NPdSnSr2 [C2/m, monoclinic] was studied in ML-DFT-r2SCAN, where its longitudinal sound speed equals 3.78 km/s.
Within ML-DFT-r2SCAN, Si4Ta3 [P-6m2, hexagonal] is found to have a longitudinal sound speed of 5.75 km/s.
Within ML-DFT-r2SCAN, Ge2O4Ti [P-1, triclinic] is found to have a longitudinal sound speed of 4.39 km/s.
CrNaP2S6 [P21/c, monoclinic] was studied in ML-DFT-r2SCAN, where its longitudinal sound speed equals 4.05 km/s.
Within ML-DFT-r2SCAN, In2Sc5Te [I4/mcm, tetragonal] is found to have a longitudinal sound speed of 4.81 km/s.
Within ML-r2SCAN+rVV10, Al2PSb [P-4m2, tetragonal] is found to have a longitudinal sound speed of 6.01 km/s.
La2Rh5Al5 [Pmmm] was studied in ML-DFT-r2SCAN, where its longitudinal sound speed equals 5.52 km/s.
Within ML-DFT-r2SCAN, Co4HfPt [F-43m, cubic] is found to have a longitudinal sound speed of 4.79 km/s.
Ba4Ce3OsAu2 [Cmmm] was studied in ML-DFT-r2SCAN, where its longitudinal sound speed equals 2.30 km/s.
Within ML-r2SCAN+rVV10, Ta2SiO7 [C2/c] is found to have a longitudinal sound speed of 6.21 km/s.
W6CP2 [C2/m] was studied in ML-DFT-r2SCAN, where its longitudinal sound speed equals 5.43 km/s.
Within ML-r2SCAN+U, Mg3(AsO4)2 [P21/c] is found to have a longitudinal sound speed of 6.17 km/s.
Rb4NiTe6Rh3Se2 [P-3m1] was studied in ML-r2SCAN+rVV10, where its longitudinal sound speed equals 3.30 km/s.
Within ML-DFT-r2SCAN, LaSb2 (lanthanum diantimonide) [Cmmm, orthorhombic] is found to have a longitudinal sound speed of 3.76 km/s.
O6Sr2TeZn [C2/m, monoclinic] was studied in ML-DFT-r2SCAN, where its longitudinal sound speed equals 5.66 km/s.
Within ML-DFT-r2SCAN, Al2Cr [P-3m1, trigonal] is found to have a longitudinal sound speed of 7.00 km/s.
Within ML-r2SCAN+U, Ca8LuO9 [P3m1, trigonal] is found to have a longitudinal sound speed of 6.95 km/s.
Within ML-DFT-r2SCAN, C4CoTm2 [Ibam, orthorhombic] is found to have a longitudinal sound speed of 5.47 km/s.
Ag3As2S5Te [C2/m, monoclinic] was studied in ML-r2SCAN+rVV10, where its longitudinal sound speed equals 3.15 km/s.
Within ML-r2SCAN+rVV10, CH4FMgNa3O7P2 [P21/m] is found to have a longitudinal sound speed of 5.78 km/s.
Within ML-DFT-r2SCAN, Ag2GeMnS4 [Pmn21, orthorhombic] is found to have a longitudinal sound speed of 4.31 km/s.
Within ML-DFT-r2SCAN, Cl3MoO6Pr3 [P63/m, hexagonal] is found to have a longitudinal sound speed of 5.39 km/s.
Within ML-DFT-r2SCAN, AuZnGa [P63/mmc] is found to have a longitudinal sound speed of 3.40 km/s.
Rh3Si5Ti2 [P4/mnc, tetragonal] was studied in ML-DFT-r2SCAN, where its longitudinal sound speed equals 6.83 km/s.